Estimated by a model fitted to DFT

crystal & method & work of separation [J/m²] \\
\hline
Pd$_3$Sn(100) deposited on titanium monoboride (101) & ML-estimated r²SCAN+rVV10 & 4.49 \\